Surrogate-model predictions

Q: What does estimated hybrid DFT (HSE06) give for the Be–Sr complex (Be(Zr)–Sr(Zr)) in baddeleyite (ZrO₂)?
A: The binding energy of the complex (Fermi energy at mid-gap, positive means attraction) is -0.06 eV.

Task: estimate the ML-estimated hybrid DFT (HSE06) result for Li on Ga's site next to Mo on Ga's site in beta-Ga2O3 [C2/m].
Answer: binding energy of the complex ((Li(Ga)-Mo(Ga))⁺¹ formed from Li(Ga)⁻¹ + Mo(Ga)⁺², positive means attraction) 2.23 eV